Surrogate-model predictions

ML-predicted r²SCAN+rVV10 predicts that Im-3m Fe(110)/I4/mmm TiGa3(101) has an ideal work of separation of 3.8 J/m2. ML-predicted r²SCAN+rVV10 gives Fm-3m ZrB12(111)/Fd-3m TiW(100) [bcc (100)] an ideal work of separation of 5.6 J/m2. ML-predicted r²SCAN+rVV10 predicts that Fm-3m LaMg3(100)/Fm-3m PbS(100) (remark: this method failed a lab check: work of separation) has an ideal work of separation of 1.7 J/m2. ML-predicted r²SCAN+rVV10 predicts that Pmmn Cu3Al(100)/P63/mmc Hf2S(0001) has an ideal work of separation of 3.7 J/m2. ML-predicted r²SCAN+rVV10 predicts that Fm-3m Th(110)/P4/nmm CaHCl(001) (remark: this method failed a lab check: work of separation) has an ideal work of separation of 0.3 J/m2. ML-predicted r²SCAN+rVV10 gives P21/m MoTe2(001)/Pbcn W2C(111) an ideal work of separation of 1.7 J/m2. ML-predicted r²SCAN+rVV10 predicts that Pnma CoB(210)/F-43m NiMnSb(110) has an ideal work of separation of 3 J/m2. ML-predicted r²SCAN+rVV10 gives Pm-3n Nb3Pt(100) on Fm-3m ScS(100) an ideal work of separation of 2.3 J/m2. ML-predicted r²SCAN+rVV10 gives the PdCoO2(01−11)–In(101) interface (remark: this method has passed no lab check, and failed one on pairs that react) an ideal work of separation of 2 J/m2. ML-predicted r²SCAN+rVV10 predicts that Pnma Pt2Ge3(100)/P42/mnm SnO2(100) (remark: this method failed a lab check: work of separation) has an ideal work of separation of 1.4 J/m2. ML-predicted r²SCAN+rVV10 predicts that R3c BaB2O4(11-20)/R-3m RbNdS2(0001) has an ideal work of separation of 0.6 J/m2. ML-predicted r²SCAN+rVV10 predicts that P-3m1 CaI2(0001)/P-3m1 La2O3(0001) has an ideal work of separation of 0.2 J/m2.